## orthorhombic Ca6Ag5Ga [Cmmm]
ML-r2SCAN results
unscreened plasma frequency: 4.58 eV

## orthorhombic NbV2Ir3Rh3 [C222]
ML-r2SCAN results
unscreened plasma frequency: 4.36 eV

## orthorhombic CrZn6Cu5 [Immm]
ML-r2SCAN results
unscreened plasma frequency: 5.20 eV

## Rh4Pt3Sn [C2/m]
ML-r2SCAN results
unscreened plasma frequency: 3.92 eV